Neural-network predictions for real and hypothetical materials (not calculations)

ML-r2SCAN+rVV10 shifted to the HSE06 gap run on NaSrAuSe2 (P2/c) finished: birefringence at 589 nm = 0.28
ML-r2SCAN meta-GGA run on K2Li3AuO4 (C2/m) finished: estimated band gap with spin-orbit coupling = 2.51 eV